crystal; symmetry; system; functional; remark; result
Re(0001) on Ca-ended CaTiO3(010) (orthorhombic perovskite structure); -; -; ML-r2SCAN+rVV10 with HSE06 band edges; -; n-SBH 0.72 eV
Mg6Al3Ga2Te12Ir; P-1; -; ML-DFT (r2SCAN); -; modulus of rigidity 16.2 GPa
Nd2Zn5Ge3; Amm2; -; ML-DFT (r2SCAN); -; enthalpy of formation -0.48 eV per atom
Ba4Mn3O10; Cmce; oxygen vacancy hopping, ion charge: -2, path: the easiest; ML-HSE06 on a learned potential's paths; -; migration energy 0.58 eV
Mg12Nb10Fe15Rh2; Pnma; -; ML-DFT (PBEsol); -; room-temperature resistivity 99 μΩ-cm
TlTiF4; C2/c; -; ML-r2SCAN+U; -; modulus of rigidity 18.3 GPa
Rb2PHO3; P2_1/c; -; ML-DFT (r2SCAN); without LO-TO splitting; maximum zone-center phonon frequency (no LO-TO splitting) 2336 cm⁻¹
Pd30Zn4In; Pmmm; -; ML-DFT (r2SCAN); -; modulus of rigidity 47.5 GPa
Sr0.5Ca0.5ZrO3/Ba0.5Ca0.5HfO3 heterojunction, strained to SrTiO3 (001); -; -; an ML model of a dielectric-dependent hybrid+SOC; this method failed a lab check; band offset VBM(Sr0.5Ca0.5ZrO3) − VBM(Ba0.5Ca0.5HfO3) -0.01 eV
β-Ga2O3/β-In0.5Ga1.5O3 heterojunction, strained to β-Ga2O3 (010); -; -; an ML model of a dielectric-dependent hybrid+SOC; this method failed a lab check; band offset CBM(β-In0.5Ga1.5O3) − CBM(β-Ga2O3) -0.51 eV
BaLaCuSe3; P-3; -; ML-r2SCAN+rVV10; -; modulus of rigidity 22.7 GPa
sodium disilicate; I-4c2; -; ML-DFT (r2SCAN); -; ion-clamped dielectric constant (r²SCAN) 2.21